Estimated by a model fitted to DFT

An Al-on-In substitution adjacent to an O-on-P substitution (AlIn–OP) in indium monophosphide (InP) was studied in ML-HSE06 hybrid DFT, where its binding energy (positive if they attract) (Fermi level at mid-gap) equals 0.28 eV. Within estimated HSE06 hybrid DFT, a lattice vacancy adjacent to N at an interstitial site (v_Si–N_i) in elemental silicon (Si) is found to have a binding energy (positive if they attract) (v_Si(0) + N_i(+1) → v_Si–N_i(+1)) of 2.62 eV. Within ML-predicted HSE06 hybrid DFT, K at an interstitial site adjacent to a N self-interstitial (K_i–N_i) in gallium mononitride (GaN) is found to have a binding energy (positive if they attract) (K_i(+1) + N_i(+1) → K_i–N_i(+2)) of -0.39 eV. Within ML-HSE06 hybrid DFT, a Ge-on-Ga substitution adjacent to a Ga self-interstitial (Ge_Ga–Ga_i) in beta-gallium sesquioxide (C2/m, #12) is found to have a binding energy (positive if they attract) (Ge_Ga(+1) + Ga_i(+1) → Ge_Ga–Ga_i(+2)) of -0.15 eV. A Re-on-Zr substitution adjacent to a missing Zr atom (ReZr–VZr) in hafnium zirconate (HfZrO4) (Pc, #7) (chemically ordered alloy) was studied in ML-HSE06 hybrid DFT, where its binding energy (positive if they attract) (Re_Zr(+3) + v_Zr(-1) → Re_Zr–v_Zr(+2)) equals 0.83 eV. Within ML-HSE06 hybrid DFT, As on C's site next to interstitial Be in C (Fd-3m) is found to have a binding energy (positive if they attract) (As_C(+1) + Be_i(+1) → As_C–Be_i(+2)) of -1.21 eV. Within ML-predicted HSE06 hybrid DFT, Ga on C's site next to vanadium (V, which isn't a vacancy) on Si's site in 4H-SiC (P63mc) is found to have a binding energy (positive if they attract) (Ga_C(-1) + vanadium_Si(-1) → Ga_C–vanadium_Si(-2)) of -0.29 eV. A Nb-on-Zr substitution adjacent to Fe at an interstitial site (Nb_Zr–Fe_i) in m-zirconium(IV) oxide was studied in estimated HSE06 hybrid DFT, where its binding energy (positive if they attract) (Fermi level at mid-gap) equals -0.1 eV. A Mg-on-Zn substitution adjacent to a N-on-O substitution (MgZn–NO) in zinc monoxide (ZnO) was studied in ML-estimated HSE06 hybrid DFT, where its binding energy (positive if they attract) (Fermi level at mid-gap) equals 0.01 eV. Re on Si's site next to Sn on Si's site in β-Si3N4 (P63/m) was studied in ML-estimated HSE06 hybrid DFT, where its binding energy (positive if they attract) (Fermi level at the conduction band's bottom) equals -1.18 eV. Within ML-HSE06 hybrid DFT, Be on Sn's site next to Hf on Sn's site in rutile SnO2 (P42/mnm) is found to have a binding energy (positive if they attract) (Be_Sn(0) + Hf_Sn(0) → Be_Sn–Hf_Sn(0)) of 0.5 eV. A N-on-O substitution adjacent to Cl at an interstitial site (N_O–Cl_i) in rhombohedral perovskite lanthanum aluminium oxide was studied in estimated HSE06 hybrid DFT, where its binding energy (positive if they attract) (N_O(-1) + Cl_i(0) → N_O–Cl_i(-1)) equals 0.37 eV. Within surrogate HSE06 hybrid DFT, a Mo-on-Zr substitution adjacent to an Y-on-Zr substitution (MoZr–YZr) in zircon-type ZrSiO4 is found to have a binding energy (positive if they attract) (between neutral defects) of 3.57 eV. Nb on La's site next to interstitial F in hexagonal La2O3 (P-3m1) was studied in estimated HSE06 hybrid DFT, where its binding energy (positive if they attract) (Nb_La(+2) + F_i(-1) → Nb_La–F_i(+1)) equals 0.67 eV. Within surrogate HSE06 hybrid DFT, a P-on-Ge substitution adjacent to a W-on-Ge substitution (PGe–WGe) in quartz-type germanium(IV) oxide is found to have a binding energy (positive if they attract) (between neutral defects) of 0.52 eV. As at a substitutional site adjacent to Pt at a substitutional site (AsGe–PtGe) in germanium (Ge) was studied in ML-HSE06 hybrid DFT, where its binding energy (positive if they attract) (Fermi level at mid-gap) equals 0.55 eV. Within surrogate HSE06 hybrid DFT, C on S's site next to interstitial N in 2H-MoS2 (P63/mmc) is found to have a binding energy (positive if they attract) (C_S(0) + N_i(+1) → C_S–N_i(+1)) of 1.91 eV. Ge on Hf's site next to Ti on Si's site in HfSiO4 (I41/amd) was studied in estimated HSE06 hybrid DFT, where its binding energy (positive if they attract) (between neutral defects) equals 0.41 eV. Within estimated HSE06 hybrid DFT, a Sc-on-W substitution adjacent to a Ti-on-W substitution (ScW–TiW) in 2H-tungsten(IV) sulfide (P6_3/mmc, #194) is found to have a binding energy (positive if they attract) (Sc_W(-2) + Ti_W(-1) → Sc_W–Ti_W(-3)) of -0.84 eV. A Sr-on-Hf substitution adjacent to Ni at an interstitial site (Sr_Hf–Ni_i) in monoclinic hafnium(IV) oxide was studied in ML-estimated HSE06 hybrid DFT, where its binding energy (positive if they attract) (Fermi level at mid-gap) equals 0.88 eV. A Zn-on-Al substitution adjacent to F at an interstitial site (Zn_Al–F_i) in α-aluminum(III) oxide (R-3c, #167) was studied in estimated HSE06 hybrid DFT, where its binding energy (positive if they attract) (Zn_Al(-1) + F_i(0) → Zn_Al–F_i(-1)) equals 0.35 eV. A P-on-Si substitution adjacent to K at an interstitial site (P_Si–K_i) in low quartz (silicon(IV) oxide) was studied in ML-HSE06 hybrid DFT, where its binding energy (positive if they attract) (between neutral defects) equals 3.98 eV. An O antisite on the N site adjacent to a Ti-on-Si substitution (ON–TiSi) in sinoite (disilicon dinitride oxide) was studied in estimated HSE06 hybrid DFT, where its binding energy (positive if they attract) (between neutral defects) equals 2.22 eV. Within ML-estimated HSE06 hybrid DFT, a Cl-on-O substitution adjacent to a S-on-O substitution (ClO–SO) in bixbyite diindium trioxide is found to have a binding energy (positive if they attract) (between neutral defects) of 0.1 eV.